Approximate values: calculated results with some random noise added.

Q: What is the approximate r2SCAN+rVV10 with HSE06 band edges hole barrier height for monolayer PtTe2 supported on Zn(10-10) (remark: this method failed a lab check: a barrier's change between two contacts, against spectra)? A: 0.34 eV.
The energy of segregation to the interface from within In0.5Al0.5P for Mn in place of Al, Ga or In at the interface of In0.5Al0.5P on In0.5Ga0.5P(001) (1.55×10¹⁴ per cm²), according to approximate HSE06, is -0.09 eV.
[approximate HSE06] The solute segregation energy ΔE_seg referenced to a bulk-like site in Si for Mg substituting for Ge or Si at the Si/Si0.75Ge0.25(001) interface (1.66×10¹⁴/cm²) (remark: the alloy is an ordered stand-in) is about -0.2 eV.
Within the approximate r²SCAN approximation, the impurity energy difference (Al0.25Ga0.75As bulk minus GaAs bulk) for substitutional Se on the As site at the Al0.25Ga0.75As/GaAs(001) interface (1.56×10¹⁴/cm²) takes the value about -0.18 eV.
The hole barrier from MoO3 into MoTe2 that approximate r2SCAN+rVV10 with HSE06 band edges assigns to the 2D heterostructure MoTe2/MoO3 (remark: unreliable, as it has next to no gap; this method failed a lab check: barrier for holes) is about -2.83 eV.
Method: approximate HSE06; property: energy of the highest saddle point for an impurity jump; structure: migration of the Ni(Be)–Va(Be) pair in BeO (beryllium oxide) (P63mc, wurtzite, doubly negative, unpaired electrons: 2); value: about 0.34 eV.
When the Fm-3m Cs2PtCl6(110)/P-3m1 SrMg2As2(10-11) heterojunction is treated with approximate r2SCAN+rVV10 with HSE06 band edges, the electron barrier from SrMg2As2 into Cs2PtCl6 is -0.9 eV.
